Estimated by a model fitted to DFT

| Compound | Method | Remark | Work of separation [J/m²] |
|---|---|---|---|
| Ti3AlN(100) grown on V2AlC(0001) | ML-predicted r2SCAN+rVV10 | - | 4.06 |
| fcc Co(111) grown on CaCN2(11-20) | ML-predicted r2SCAN+rVV10 | this method failed a lab check: work of separation | 0.79 |